Estimates from a network trained on simulations (not simulated directly).

According to ML-HSE06, on the structure from r2SCAN+U, C6H13Cl2NO (space group P-1, No. 2) has an optical dielectric constant of 2.5.
At the ML-HSE06 level, cerium hafnium oxide (CeHf2O6) (space group C2/c, No. 15) shows an optical dielectric constant of 4.8.
According to ML-r²SCAN, PdGeS3 (space group Pbam) has an optical dielectric constant of 6.8.
According to ML-HSE06, cesium thulium cobalt sulfide (CsTmCoS3) (space group P21, No. 4) has an optical dielectric constant of 4.8.
At the ML-r2SCAN+U and HSE06 level, Cd3Ti2GeSb3O12 (space group Imma, No. 74) shows an optical dielectric constant of 5.2.
At the ML-HSE06 level, cesium sodium gallium fluoride (Cs2NaGa3F12) (space group Cmcm, No. 63) shows an optical dielectric constant of 2.1.
According to ML-r2SCAN+U and HSE06, MgZnCo4O8 (space group R-3m) has an optical dielectric constant of 5.0.
According to ML-HSE06, AlGeAsO6 (space group Pmn21, No. 31) has an optical dielectric constant of 3.7.
At the ML-r²SCAN level, sodium yttrium indium sulfide (NaY2InS4) (space group R-3m, No. 166) shows an electronic dielectric permittivity εel (r2SCAN meta-GGA) of 6.0.
According to ML-HSE06, Li8IN2Cl (space group C2/m, No. 12) has an optical dielectric constant of 3.8.
According to ML-r2SCAN+U and PBEsol+U, La7Mo8O24 (space group P1) has an optical dielectric constant of 7.2.
According to ML-HSE06, cesium tungsten chloride (CsW3Cl9) (space group P-3, No. 147) has an optical dielectric constant of 3.9.
At the ML-r²SCAN level, Ca4SiTe2 (space group I-42d, No. 122) shows an optical dielectric constant of 9.
At the ML-r²SCAN level, ScZnON (space group Pca21) shows an optical dielectric constant of 5.2.
At the ML-r2SCAN and r2SCAN+rVV10 level, barium copper indium sulfide (Ba2CuInS4) (space group C2, No. 5) shows an optical dielectric constant of 5.7.
At the ML-HSE06 level, V2Ra2Ba2SbAsO12 (space group C2/m, No. 12) shows an optical dielectric constant of 3.7.
According to ML-r²SCAN, silver neptunium oxide (Ag3NpO4) (space group C2221, No. 20) has an optical dielectric constant of 6.5.
At the ML-HSE06 level, YMoN3 (space group Cmcm) shows an optical dielectric constant of 7.8.
At the ML-HSE06 level, ZnCa3ON2 (space group P4/mmm, No. 123) shows an optical dielectric constant of 4.7.
According to ML-r²SCAN, bismuth manganese tungsten oxide (BiMnWO6) (space group Cc, No. 9) has an electronic dielectric permittivity εel (r2SCAN meta-GGA) of 6.0.
According to ML-HSE06, NiZnCO4 (space group Imma, No. 74) has an optical dielectric constant of 3.5.
According to ML-r2SCAN and HSE06, LiMg2CN2I3 (space group Fd-3m, No. 227) has an optical dielectric constant of 3.7.
According to ML-r²SCAN, Sc3Y5C9Se2 (space group Pbcn, No. 60) has an optical dielectric constant of 11.
At the ML-r2SCAN and r2SCAN+rVV10 level, GaSiAsSe (space group R3m, No. 160) shows an optical dielectric constant of 8.